Machine-learning estimates, not calculations

Compound; Theory; Remark; Result
vacancy-ordered double perovskite Cs2ZrCl6(100)/orthorhombic GeAsSe(001) junction; ML-predicted r2SCAN+rVV10; -; work of separation (WoS) 0.16 J/m2
C15 HfMo2(110)/cubic SrO(100) junction; ML-predicted r2SCAN+rVV10; this method failed a lab check: work of separation; work of separation (WoS) 1.65 J/m2
hexagonal C(0001)/tetragonal PdHg(110) junction; ML-predicted r2SCAN+rVV10; -; work of separation (WoS) 0.4 J/m2
β-Ta2N(0001)/bcc Mo(100) junction; ML-predicted r2SCAN+rVV10; -; work of separation (WoS) 5.56 J/m2
Fm-3m NiSi2(111) on I4/mcm CuAl2(110); ML-predicted r2SCAN+rVV10; -; work of separation (WoS) 2 J/m2
B2 YAg(110)/orthorhombic FeAl6(100) junction; ML-predicted r2SCAN+rVV10; -; work of separation (WoS) 2.61 J/m2
cubic ScAs(100)/hexagonal Cd(0001) junction; ML-predicted r2SCAN+rVV10; -; work of separation (WoS) 0.79 J/m2
Cu3Au(111) on MoSi2(001) (molybdenum disilicide structure); ML-predicted r2SCAN+rVV10; this method has passed no lab check, and failed one on pairs that react; interfacial cleavage energy 3.08 J/m2
monoclinic MoO2(100)/tetragonal CuBSe2(110) junction; ML-predicted r2SCAN+rVV10; this method failed a lab check: work of separation; work of separation (WoS) 1 J/m2
hexagonal Ta5N6(0001)/rhombohedral LaAlO3(10-11) junction; ML-predicted r2SCAN+rVV10; this method failed a lab check: work of separation; work of separation (WoS) 2.79 J/m2
tetragonal Nb5Te4(100)/cubic YB12(110) junction; ML-predicted r2SCAN+rVV10; -; work of separation (WoS) 1.08 J/m2
Immm V3B4(001) on P-62m CaAgAs(10-10); ML-predicted r2SCAN+rVV10; this method failed a lab check: work of separation; work of separation (WoS) 2.81 J/m2
Cu3Au-type PaIr3(110)/hexagonal CaIn2P2(10-10) junction; ML-predicted r2SCAN+rVV10; this method failed a lab check: work of separation; work of separation (WoS) 2.49 J/m2
cubic RbI(110)/rhombohedral Cs2O(0001) junction; ML-predicted r2SCAN+rVV10; -; work of separation (WoS) 0.18 J/m2
fcc Al(100)/hexagonal NbSi2(0001) junction; ML-predicted r2SCAN+rVV10; -; work of separation (WoS) 2.81 J/m2
L10 NbIr(110)/orthorhombic BaB2Se6(001) junction; ML-predicted r2SCAN+rVV10; this method failed a lab check: work of separation; work of separation (WoS) 2.23 J/m2